Read every value below as a machine-learned estimate of what the stated method would give, not as a calculation or measurement. Some random noise has been added.

Here the segregation energy (negative when the best interface site is more stable than a site inside the semiconductor) for the scandium interstitial sitting between the Cd film and the SiGe(110) surface (remark: an idealized interface) is given by ML-r2SCAN as -2.0 eV.
Next is the Se_{Si}-Zn_{i} associate in zinc-blende SiGe (an ordered alloy), where ML-HSE06 puts the binding energy Eb (isolated defects minus complex) for neutral pair from neutral constituents at 1.51 eV.
The entry for an interface between ZrGe2 and Si(001) containing the silver interstitial (remark: an idealized interface) records the ML-r2SCAN segregation energy (best interface site versus semiconductor bulk, negative values favour pile-up) as -1.7 eV.
What does ML-HSE06 give for the binding energy (positive if they attract) (between neutral defects) of P on O's site next to interstitial Mo in cubic Sc2O3 (Ia-3)? about 3.60 eV.
Based on ML-HSE06, the E_bind (energy released on pairing) for neutral defects for a defect pair of a ruthenium dopant on a molybdenum site and scandium at an interstitial site (Ru(Mo)–Sc(i)) in 2H-molybdenum disulfide (P6_3/mmc) is estimated at 1.3 eV.
The ML-r2SCAN segregation energy (energy change on moving the dopant from inside the semiconductor to its most stable interface site) for an extra iron atom between lattice sites in the interfacial region of a-HfO1.22N0.52/SiGe(001) (remark: an idealized interface; a learned potential made the glass) is -0.8 eV.
For the binding energy (positive if they attract) (between neutral defects) of the (Zr_{Ge} + C_{Ge}) complex in Ge, ML-HSE06 yields 1.6 eV.
The value we adopt for the ML-r2SCAN+rVV10 relaxed work of separation (impurity left on the energetically preferred surface) of Nb(110) deposited over carbon at a coverage of 0.29 ML on FeB-structured HfSi(210) (remark: this method has passed no lab check, and failed one on pairs that react) is 3.98 J m-2.
We consider S on N's site next to Zn on Si's site in beta-Si3N4 (P63/m), for which the ML-HSE06 binding energy of the complex (neutral pair from neutral constituents, isolated defects minus complex) is 5.9 eV.
If you need the pairing energy (positive = bound) for neutral defects for the Cu–B complex (Cu$_{\mathrm{Zn}}$–B$_{\mathrm{i}}$) in zinc oxide (ZnO), ML-HSE06 gives 3.1 eV.
The predicted best-site segregation energy for the PtGe2/Si(001) interface with the Ga_Si substitutional defect (remark: an idealized interface), using ML-r2SCAN, is -1.0 eV.
The entry for a defect pair of a sodium interstitial and a substitutional arsenic dopant in diamond cubic Si (No. 227) records the ML-HSE06 Eb (neutral defects, > 0 is attractive) as -0.28 eV.
The ML-HSE06 number for the binding energy (positive if they attract) (between neutral defects) of N replacing O next to Ag replacing Cu in cuprite Cu2O is 0.23 eV.
Within ML-r2SCAN+rVV10, the relaxed work of adhesion for an interface holding aluminum at a coverage of 2/3 ML between Sn(100) and δ-MoN-structured MoN(0001) (remark: this method has passed no lab check, and failed one on pairs that react) comes to 1.6 J m-2.
If ML-HSE06 is used for Br on Ge's site next to Co on Ge's site in diamond-cubic Ge (Fd-3m), the resulting pairing energy for neutral defects (energy released on pairing) is 1.59 eV.
The predicted bulk-to-interface transfer energy (dopant energy at the best interface site minus that in the semiconductor) for a single beryllium atom replacing Si placed at the CrGe-on-Si(111) interface (remark: an idealized interface), using ML-r2SCAN, is about -2.4 eV.
